Neural-network predictions for materials that may not exist (not simulated directly):

ML-r2SCAN+D3 run on a-S-Se-Si-Ge (26 at.% Se, 17 at.% Si and 4 at.% Ge, balance S) (remark: a learned potential made the glass) finished: energy of formation (E_form) = -0.29 eV per atom
ML-DFT (r2SCAN) run on a-Si24Ta11.3O41.4N23.3 (remark: a learned potential made the glass) finished: energy of formation (E_form) = -2.14 eV per atom